(0001)-oriented CaZr<sub>4</sub>P<sub>6</sub>O<sub>24</sub> surface [R-3], from the bulk band edges; ML-DFT (r2SCAN); E<sub>vac</sub> − E<sub>VBM</sub> 8.1 eV
(111)-oriented BiOF surface [P2<sub>1</sub>/c], from the bulk band edges; ML-DFT (r2SCAN); E<sub>vac</sub> − E<sub>VBM</sub> 6.2 eV
(010)-oriented SrNaBP<sub>2</sub>O<sub>8</sub> surface [Cc], from the bulk band edges; ML-hybrid DFT (HSE06); E<sub>vac</sub> − E<sub>VBM</sub> 8.3 eV
K6SmBiSb4S16 [P63], (10-10) surface, from the bulk band edges; ML-r2SCAN+rVV10 (remark: 4f levels left out); E<sub>vac</sub> − E<sub>VBM</sub> 5.3 eV